Surrogate-model predictions

At the ML-predicted r²SCAN+rVV10 level, Ti2AlN(0001) on a SnSe(111) [Cmcm] substrate (remark: this method failed a lab check: work of separation) shows an interfacial work of separation of 3.4 J/m2.

At the ML-predicted r²SCAN+rVV10 level, ZnSb2O6(100) on a Si2N2O(010) substrate shows an interfacial work of separation of 3.24 J/m2.

At the ML-predicted r²SCAN+rVV10 level, Fd-3m YIr2(100) on Fd-3m MgCu2(100) shows an interfacial work of separation of 2.97 J/m2.

According to ML-predicted r²SCAN+rVV10, CoAl(110) on a wurtzite CuI(11-20) substrate (remark: this method failed a lab check: work of separation) has an interfacial work of separation of 1.18 J/m2.

According to ML-predicted r²SCAN+rVV10, P213 PtAl(100) on Fm-3m Pb(110) has an interfacial work of separation of 1.62 J/m2.

At the ML-predicted r²SCAN+rVV10 level, Pb(001)/Ta-ended Ta2B(001) (CuAl2 type) (remark: this method has passed no lab check, and failed one on pairs that react) shows an interfacial work of separation of 2.44 J/m2.

According to ML-predicted r²SCAN+rVV10, Ti3B4(001) on an Ag(111) substrate has an interfacial work of separation of 2.39 J/m2.

According to ML-predicted r²SCAN+rVV10, Ti5Al2C3(0001) on a MgGeP2(110) substrate (remark: this method failed a lab check: work of separation) has an interfacial work of separation of 3.22 J/m2.

According to ML-predicted r²SCAN+rVV10, Zr(0001) on a hexagonal GaN(0001)B substrate (remark: this method failed a lab check: work of separation) has an interfacial work of separation of 4.17 J/m2.

At the ML-predicted r²SCAN+rVV10 level, hexagonal La(0001) on a ZnGeP2(110) substrate (remark: this method failed a lab check: work of separation) shows an interfacial work of separation of 2.45 J/m2.

At the ML-predicted r²SCAN+rVV10 level, Im-3m Cr(110) on P-4m2 AlInAs2(112) [zincblende (110)] (remark: this method failed a lab check: work of separation) shows an interfacial work of separation of 2.37 J/m2.

At the ML-predicted r²SCAN+rVV10 level, SnSe(100) [Pnma] on an InGaSb2(112) [zincblende (110)] substrate shows an interfacial work of separation of 0.29 J/m2.

At the ML-predicted r²SCAN+rVV10 level, Pt(001)/Ta-ended TaN(10−11) (tungsten carbide structure) (remark: this method has passed no lab check, and failed one on pairs that react) shows an interfacial work of separation of 5.76 J/m2.

According to ML-predicted r²SCAN+rVV10, Ru4Si3(001) on a SrCaGe(001) substrate (remark: this method failed a lab check: work of separation) has an interfacial work of separation of 2.05 J/m2.

At the ML-predicted r²SCAN+rVV10 level, PtGe(001) on a TaAs(103) substrate shows an interfacial work of separation of 1.63 J/m2.

At the ML-predicted r²SCAN+rVV10 level, Pm-3m YPd3(100) on Pnma LaYO3(100) (remark: this method failed a lab check: work of separation) shows an interfacial work of separation of 1.55 J/m2.